Surrogate-model predictions

At the ML-estimated HSE06 level, a H_i interstitial beside substitutional selenium on the oxygen sublattice in bixbyite In2O3 shows a binding energy (positive if they attract) (Se_O(+4) + H_i(+1) → Se_O–H_i(+5)) of -1.04 eV.
According to estimated HSE06, the Hf_O-La_Hf pair in polar orthorhombic HfO2 (remark: shallow levels aren't counted) has a E_C − ε(-2/-3) of 0.62 eV.